Surrogate-model predictions

tetragonal ZnF$_2$(110) deposited on cubic BeS(110) was studied in estimated r2SCAN+rVV10, where its work of separation (WoS) equals 1.15 J/m^2. Within estimated r2SCAN+rVV10, rhombohedral GeTe(11$\bar{2}$0) deposited on M-LiTa$_3$O$_8$(110) is found to have a work of separation (WoS) of 0.4 J/m^2. Within estimated r2SCAN+rVV10, Pmmn Cu3Al(001) on C2/m NbTe2(20-1) is found to have a work of separation (WoS) of 1.02 J/m^2. Within estimated r2SCAN+rVV10, I4/mcm Nb5Ge3(101) on P63/mmc AlTi4N3(0001) is found to have a work of separation (WoS) of 4.6 J/m^2. tetragonal Pt$_3$Ge(101) deposited on cubic CoAl(110) was studied in estimated r2SCAN+rVV10, where its work of separation (WoS) equals 3.65 J/m^2. Within estimated r2SCAN+rVV10, cubic Fe(110) deposited on hexagonal ZrB$_2$(10$\bar{1}$1) is found to have a work of separation (WoS) of 4.22 J/m^2. P-6m2 LiPd(10-10) on Pnma InSbS3(001) was studied in estimated r2SCAN+rVV10 (remark: this method failed a lab check: work of separation), where its work of separation (WoS) equals 1.55 J/m^2. cubic Fe(100) deposited on cubic BaSnO$_3$(110) was studied in estimated r2SCAN+rVV10 (remark: this method failed a lab check: work of separation), where its work of separation (WoS) equals 2.19 J/m^2. Within estimated r2SCAN+rVV10, cubic Ca$_3$BiN(100) deposited on tetragonal Ba$_2$ZrO$_4$(001) is found to have a work of separation (WoS) of 0.94 J/m^2. Within estimated r2SCAN+rVV10, hexagonal CuS(0001) deposited on orthorhombic perovskite BaTiO$_3$(010) (remark: this method failed a lab check: work of separation) is found to have a work of separation (WoS) of 0.73 J/m^2. Within estimated r2SCAN+rVV10, Cmcm ZrSi2(010) on R-3m RbNdO2(0001) (remark: this method failed a lab check: work of separation) is found to have a work of separation (WoS) of 0.58 J/m^2. Re(0001) in contact with tetragonal zirconia-type HfO$_2$(001) was studied in estimated r2SCAN+rVV10 (remark: this method failed a lab check: a work of adhesion's change between two substrates), where its interfacial cleavage energy equals 1.8 J/m^2. Within estimated r2SCAN+rVV10, cubic FeCo(110) deposited on tetragonal BaMoO$_4$(001) (remark: this method failed a lab check: work of separation) is found to have a work of separation (WoS) of 1.2 J/m^2. Pb(001) on Pd-ended PdCoO2(0001) (delafossite structure) was studied in estimated r2SCAN+rVV10 (remark: this method has passed no lab check, and failed one on pairs that react), where its interfacial cleavage energy equals 3.11 J/m^2. Within estimated r2SCAN+rVV10, Pb(111) in contact with MoN(0001) (remark: this method has passed no lab check, and failed one on pairs that react) is found to have an interfacial cleavage energy of 1.38 J/m^2. cubic HfN(100) deposited on L12 Ni$_3$Si(100) was studied in estimated r2SCAN+rVV10, where its work of separation (WoS) equals 3.8 J/m^2. tetragonal HfH$_2$(112) deposited on orthorhombic K$_2$Se$_3$(110) was studied in estimated r2SCAN+rVV10 (remark: this method failed a lab check: work of separation), where its work of separation (WoS) equals 1.37 J/m^2. Sb(0001) in contact with tetragonal zirconia-type ZrO$_2$(001) was studied in estimated r2SCAN+rVV10 (remark: this method failed a lab check: a work of adhesion's change between two substrates), where its interfacial cleavage energy equals 0.35 J/m^2. cubic Ir(111) deposited on anti-Ruddlesden-Popper Na$_4$OI$_2$(001) was studied in estimated r2SCAN+rVV10 (remark: this method failed a lab check: work of separation), where its work of separation (WoS) equals 0.64 J/m^2. MAX-phase V$_2$GaC(10$\bar{1}$0) deposited on 2H delafossite AgAlO$_2$(10$\bar{1}$0) was studied in estimated r2SCAN+rVV10 (remark: this method failed a lab check: work of separation), where its work of separation (WoS) equals 1.6 J/m^2. Within estimated r2SCAN+rVV10, tetragonal TaMoN(001) deposited on tetragonal Zr$_3$GeO$_8$(001) (remark: this method failed a lab check: work of separation) is found to have a work of separation (WoS) of 2.11 J/m^2. Within estimated r2SCAN+rVV10, rhombohedral Ca$_2$AsI(10$\bar{1}$4) deposited on cubic NaF(100) is found to have a work of separation (WoS) of 0.53 J/m^2. Within estimated r2SCAN+rVV10, hexagonal MoSe$_2$(0001) deposited on tetragonal CuGaSe$_2$(101) is found to have a work of separation (WoS) of 0.24 J/m^2. Fm-3m PbTe(110) on P4/nmm BaHBr(001) was studied in estimated r2SCAN+rVV10, where its work of separation (WoS) equals 0.36 J/m^2. Within estimated r2SCAN+rVV10, Fm-3m Au(110) on I-42d MgSiAs2(001) (remark: this method failed a lab check: work of separation) is found to have a work of separation (WoS) of 1.97 J/m^2. Within estimated r2SCAN+rVV10, hexagonal MgB$_2$(10$\bar{1}$1) deposited on cubic GaN(100) (remark: this method failed a lab check: work of separation) is found to have a work of separation (WoS) of 3.96 J/m^2. P4/nmm ZrS(001) on Pm-3m Ni3Si(111) was studied in estimated r2SCAN+rVV10, where its work of separation (WoS) equals 1.46 J/m^2. Within estimated r2SCAN+rVV10, body-centered cubic Nb(110) deposited on cubic AgBr(111) (remark: this method failed a lab check: work of separation) is found to have a work of separation (WoS) of 2.07 J/m^2. Within estimated r2SCAN+rVV10, orthorhombic FeP$_2$(101) deposited on cubic ZnGa$_2$O$_4$(100) is found to have a work of separation (WoS) of 2.09 J/m^2. L12 PaIr$_3$(100) deposited on hexagonal VB$_2$(10$\bar{1}$2) was studied in estimated r2SCAN+rVV10, where its work of separation (WoS) equals 5.49 J/m^2. Within estimated r2SCAN+rVV10, Cmcm ZrSi(010) on Pm-3m Cu3Au(111) is found to have a work of separation (WoS) of 2.83 J/m^2. Within estimated r2SCAN+rVV10, hexagonal NbN(10$\bar{1}$1) deposited on cubic SrMg(111) is found to have a work of separation (WoS) of 2.03 J/m^2.